Surrogate-model predictions

cubic TbMg(110) contact on cubic AlN(110) by ML-r²SCAN+rVV10 with HSE06 band edges (remark: this method failed a lab check; 4f levels left out) -> electron barrier height 1.62 eV
Fm-3m TbTe(100) on Pm-3m SrZrO3(100) by ML-r²SCAN+rVV10 with HSE06 band edges (remark: this method failed a lab check; 4f levels left out) -> electron barrier height 0.43 eV